# Machine-learning estimates for materials that may not exist (not simulated directly)

ML-DD-RSH-CAM run on Ca5GeP2 [Pbcm, #57], P vacancy (remark: further charges may be stable) finished: charge-state transition level (-/0) referenced to the VBM = 1.18 eV
ML-HSE06 run on ZrRa2O4 [P-4, #81], Na at the Ra position (remark: further charges may be stable) finished: charge-state transition level (-/0) referenced to the VBM = 0.67 eV
ML-r2SCAN+rVV10 with HSE06 band edges run on SiSeS [C2/m, #12], Ti at the Si position (remark: further charges may be stable) finished: charge-state transition level (-/0) referenced to the VBM = 2.52 eV
ML-HSE06 run on Ba3Mg2Cu2As4 [P-3m1], La on Ba's site (remark: further charges may be stable) finished: charge-state transition level (-/0) referenced to the VBM = 0.82 eV
ML-DD-RSH-CAM run on SrSi6ON8 [P-3c1], O vacancy (remark: further charges may be stable) finished: charge-state transition level (-/0) referenced to the VBM = 5.52 eV
ML-r2SCAN with HSE06 band edges run on RhZrSb [F-43m, #216], O at the Sb position (remark: further charges may be stable) finished: charge-state transition level (-/0) referenced to the VBM = 0.58 eV
ML-r2SCAN+rVV10 with HSE06 band edges run on Cs2Te3 [Cmc2_1, #36], N at the Te position (remark: further charges may be stable) finished: charge-state transition level (-/0) referenced to the VBM = 1.13 eV
ML-r2SCAN with HSE06 band edges run on ZnAl2O6 [C2/m], Al on Zn's site (remark: further charges may be stable) finished: charge-state transition level (-/0) referenced to the VBM = 3.81 eV
ML-DD-RSH-CAM run on GdS2H [I-4m2, #119], F at the S position (remark: further charges may be stable) finished: charge-state transition level (-/0) referenced to the VBM = 3.20 eV
ML-HSE06 run on ZrBaN2 [P4/nmm, #129], N self-interstitial (remark: further charges may be stable) finished: charge-state transition level (-/0) referenced to the VBM = 1.39 eV
ML-r2SCAN with HSE06 band edges run on dolomite-type CaSnB2O6, Ni at the Sn position (remark: further charges may be stable) finished: charge-state transition level (-/0) referenced to the VBM = 2.23 eV
ML-r2SCAN with HSE06 band edges run on Cu3TiCeLi2S7 [Cmc2_1, #36], F at the S position (remark: further charges may be stable) finished: charge-state transition level (-/0) referenced to the VBM = 1.66 eV